Approximate values: calculated results with some random noise added.

Approximate r2SCAN+rVV10 with HSE06 band edges | the 2D heterostructure HfSeS/WTeSe (remark: this method failed a lab check: barrier for holes) | valence band offset (WTeSe relative to HfSeS) | 0.97 eV
The predicted valence band offset (MoTe2 relative to WTeSe) for WTeSe on MoTe2 (remark: this method failed a lab check: barrier for holes), using approximate r2SCAN+rVV10 with HSE06 band edges, is about 0.2 eV.
Applied to the 2D heterostructure MoSe2/BiTeBr (remark: this method failed a lab check: barrier for holes), approximate r2SCAN+rVV10 with HSE06 band edges gives the valence band offset (BiTeBr relative to MoSe2) as -1.16 eV.
Method: approximate r2SCAN+rVV10 with HSE06 band edges; property: valence band offset (GaTe relative to PbBi2Te4); structure: the 2D heterostructure PbBi2Te4/GaTe (remark: this method failed a lab check: barrier for holes); value: 0.2 eV.
For the 2D heterostructure Bi2Te3/InSe (remark: this method failed a lab check: barrier for holes), the valence band offset (InSe relative to Bi2Te3) expected from approximate r2SCAN+rVV10 with HSE06 band edges is -0.48 eV.
The approximate r2SCAN+rVV10 with HSE06 band edges data give the valence band offset (Mo0.75W0.25S2 relative to ZrSe2) for ZrSe2 on Mo0.75W0.25S2 (remark: this method failed a lab check: barrier for holes) as about 0.43 eV.
